Machine-learning estimates, not calculations

tetragonal Hf2Ge(211)/cubic LaMg(100) by ML-estimated r²SCAN+rVV10 -> work of separation W_sep 2.36 J m-2
rutile iridium oxide (101)/rhombohedral Ti5Al2C3(0001) by ML-estimated r²SCAN+rVV10 -> work of separation W_sep 6.46 J m-2
cubic Laves phase PrPt2(100)/orthorhombic SrNbO3(010) by ML-estimated r²SCAN+rVV10 -> work of separation W_sep 2.94 J m-2
cubic lanthanum dihydride (111)/tetragonal silver indium sulfide (101) by ML-estimated r²SCAN+rVV10 (remark: this method failed a lab check: work of separation) -> work of separation W_sep 1.98 J m-2
hexagonal SrPd5(0001)/palmierite-type Ba3P2O8(0001) by ML-estimated r²SCAN+rVV10 (remark: this method failed a lab check: work of separation) -> work of separation W_sep 1.08 J m-2
cubic Nb3Pt(100)/cubic MgPd(100) by ML-estimated r²SCAN+rVV10 -> work of separation W_sep 3.89 J m-2
cubic vanadium dihydride (111)/antifluorite sodium oxide (110) by ML-estimated r²SCAN+rVV10 (remark: this method failed a lab check: work of separation) -> work of separation W_sep 0.99 J m-2
titanium nitride (001) (rock salt type)/aluminum(111) interface by ML-estimated r²SCAN+rVV10 (remark: this method has passed no lab check, and failed one on pairs that react) -> work of separation W_sep 1.32 J m-2
cubic TbHg(100)/orthorhombic tin sesquisulfide (001) by ML-estimated r²SCAN+rVV10 (remark: this method failed a lab check: work of separation) -> work of separation W_sep 4.02 J m-2
P42/mnm CrO2(100) on P42/mnm MgH2(100) by ML-estimated r²SCAN+rVV10 (remark: this method failed a lab check: work of separation) -> work of separation W_sep 2.38 J m-2
Zn(0001) on ReO3(110) (rhenium trioxide structure) by ML-estimated r²SCAN+rVV10 (remark: this method has passed no lab check, and failed one on pairs that react) -> work of separation W_sep 0.59 J m-2
bcc cesium(110)/rhombohedral barium hexafluorostannate (11-20) by ML-estimated r²SCAN+rVV10 (remark: this method failed a lab check: work of separation) -> work of separation W_sep 0.83 J m-2